# Predictions of a model fitted to DFT for real and hypothetical materials (not simulated directly)

formula & symmetry & theory & refractive index along the c axis at 589 nm \\
\hline
K$_{2}$Th(AsO$_{4}$)$_{2}$ & P-1, no. 2 & ML-r2SCAN shifted to the HSE06 gap & 1.73 \\
CoPtNbO6 & P42nm & ML-r2SCAN+U shifted to the HSE06 gap & 2.86 \\
MgAu$_{2}$O$_{4}$ & I4$_{1}$/a, no. 88 & ML-r2SCAN shifted to the HSE06 gap & 2.70 \\
TlIn$_{5}$S$_{7}$ & P2$_{1}$/m, no. 11 & ML-r2SCAN shifted to the HSE06 gap & 3.10 \\
BaSnTe2 & Pmc21 & ML-r2SCAN+rVV10 shifted to the HSE06 gap & 3.65 \\
RbZrNp$_{2}$TlS$_{6}$ & P-1, no. 2 & ML-r2SCAN+rVV10 shifted to the HSE06 gap & 2.68 \\
RbBeVO$_{4}$ & Pna2$_{1}$, no. 33 & ML-r2SCAN shifted to the HSE06 gap & 1.86 \\
Sr10TeSe8S & P21 & ML-r2SCAN shifted to the HSE06 gap+SOC & 2.31 \\
ZnCo$_{2}$F$_{6}$ & P4$_{2}$/mnm, no. 136 & ML-r2SCAN+U shifted to the HSE06 gap & 1.56 \\
NaAlSnSe4 & I-4 & ML-r2SCAN+rVV10 shifted to the HSE06 gap & 2.47 \\
CsBiCuCl6 & C2 & ML-r2SCAN+rVV10 shifted to the HSE06 gap & 1.80 \\
MoOCl$_{4}$ & I4, no. 79 & ML-r2SCAN+rVV10 shifted to the HSE06 gap & 2.59 \\
CuVS$_{2}$ & R3m, no. 160 & ML-r2SCAN+rVV10 shifted to the HSE06 gap & 3.74 \\
Fr$_{2}$NaCoF$_{6}$ & P-3m1, no. 164 & ML-r2SCAN shifted to the HSE06 gap & 1.53 \\
Tl$_{2}$HgP$_{2}$S$_{9}$ & P4$_{1}$, no. 76 & ML-r2SCAN shifted to the HSE06 gap & 2.63 \\
Sr$_{2}$PO$_{3}$N & Pnma, no. 62 & ML-r2SCAN shifted to the HSE06 gap & 1.86 \\
Fr$_{2}$TlIBr$_{2}$ & I4/mmm, no. 139 & ML-r2SCAN shifted to the HSE06 gap+SOC & 1.97 \\
BaDy$_{2}$RhO$_{5}$ & Immm, no. 71 & ML-r2SCAN shifted to the HSE06 gap & 2.29 \\
BaGa$_{2}$TeO$_{8}$ & Ibam, no. 72 & ML-r2SCAN shifted to the HSE06 gap & 1.84 \\
Ca3Bi2Se2S4 & R-3m & ML-r2SCAN+rVV10 shifted to the HSE06 gap & 3.04 \\
U$_{2}$Ag$_{4}$TeO$_{10}$ & P2$_{1}$2$_{1}$2$_{1}$, no. 19 & ML-r2SCAN shifted to the HSE06 gap & 2.34 \\
GaSbO$_{4}$ & I4$_{1}$md, no. 109 & ML-r2SCAN shifted to the HSE06 gap & 2.02 \\
V2Ge3Bi6S20 & P-3m1 & ML-r2SCAN+rVV10 shifted to the HSE06 gap & 3.63 \\
BrFeMoO₄ & P4/nmm & ML-r2SCAN+U shifted to the HSE06 gap & 2.25 \\